To the reader: each result here is what a machine-learned model estimates the named functional would give, not a calculation or measurement. Some random noise has been added.

The ML-estimated r2SCAN+rVV10 work of separation (relaxed separated slabs minus the joined interface, per unit area, with the impurity on its preferred side) for Zn(0001) bonded to TiO<sub>2</sub>(110) (rutile type) with N at a coverage of 0.62 ML in between (remark: this method failed a lab check: a work of adhesion's change between two substrates) is 0.5 J m⁻².
As for an extra C atom between lattice sites located at the Si(111)/Ti<sub>3</sub>Ga (relaxed from COD 1523233) boundary (remark: an idealized interface), the segregation energy with ML-estimated r2SCAN comes out at -3.14 eV.
The value we adopt for the ML-estimated HSE06 E_bind for neutral pair from neutral constituents (energy released on pairing) of the Be-O pair (Be_Mo–O_S) in 2H-MoS2 (P6_3/mmc, no. 194) is 0.69 eV.
System: the Ge2V cluster in diamond cubic Si (Fd-3m) with the Sc_i defect attached; functional: ML-estimated HSE06; interstitial detachment energy (cost of moving the added interstitial far from the cluster, all species neutral): about 3.4 eV.
In the ML-estimated r2SCAN+rVV10 description of C-terminated tungsten carbide-structured WC(0001) covered first with 11.4 atoms/nm² of P and then with Pd(001) (remark: this method has passed no lab check, and failed one on pairs that react), the relaxed separation work is 2.82 J m⁻².
The entry for an interstitial C atom held at a vacancy decorated with one Bi on adjacent substitutional sites in diamond-cubic germanium (Fd-3m, No. 227) records the ML-estimated HSE06 trapping energy (energy released when the neutral cluster binds one more neutral interstitial) as 3.6 eV.
